Values estimated by a neural network for known or invented materials.

Compound & Symmetry & Case & Functional & Remark & Result \\
\hline
La4 O3 S9 Ti3 & P2$_1$/c & - & ML-r2SCAN & without LO-TO splitting & highest phonon wavenumber at q = 0 (without LO–TO splitting) 647 cm⁻¹ \\
cobalt-chromium-silicon-phosphorus metallic glass (56 at.% Co, 9 at.% Cr, 10 at.% Si and 25 at.% P) & - & - & ML-r2SCAN & a learned potential made the glass; the modulus is about 15% above a fully relaxed glass's & elastic modulus 178 GPa \\
Bi3 O6 Y1 & P$\bar{1}$ & - & ML-r²SCAN+U and HSE06 & - & optical dielectric constant 4.80 \\
LaLuO3/PbZrO3 on PrScO3(001) & - & - & an ML model of a dielectric-dependent hybrid + spin-orbit coupling & this method failed a lab check & conduction band offset (PbZrO$_3$ relative to LaLuO$_3$) -2.98 eV \\
amorphous HfSiO$_4$ with a Lu$_3$Zn metal gate & - & - & ML-r2SCAN & a learned potential made the glass; this method failed a lab check & eWF 3.71 eV \\
I-42m Zr3GeO8(001) on P-43m Cu3TaS4(110), fit 2 & - & - & ML-r²SCAN+rVV10 with HSE06 band edges & - & valence band offset (Zr$_3$GeO$_8$ relative to Cu$_3$TaS$_4$) -3.14 eV \\
monolayer WSi$_2$N$_4$/TaC (100) interface & - & - & ML-r²SCAN+rVV10 & - & rigid work of separation 0.44 J m-2 \\
Pb6CoTe5 & I4mm & - & ML-r²SCAN+rVV10 & - & shear modulus G 23.2 GPa \\
Bi1 Cl5 Hg4 I2 & P4bm & - & ML-r²SCAN+rVV10 & - & effective mass of a hole (m*$_h$) 1.33 m0 \\
Y3PdN2 & P63/mmc & (10-11) surface & ML-LDA & - & surface energy γ 1.45 J m-2 \\
Pa-3 MgTe2(110) on P42/mmc PtS(101) & - & - & ML-r²SCAN+rVV10 with HSE06 band edges & - & valence band offset (MgTe$_2$ relative to PtS) 0.04 eV \\
Fe1 Rh2 W1 & I4/mmm & W–Rh exchange defect, charge: 0 & ML-r2SCAN & - & swap energy ΔE$_{swap}$ for two nearby atoms 1.21 eV \\